Machine-learning estimates, not calculations

When I4/mmm Gd2BiO2(001) deposited on P6/mmm VB2(10-12) is calculated with surrogate r2SCAN+rVV10, the W_sep is 2.9 J/m2.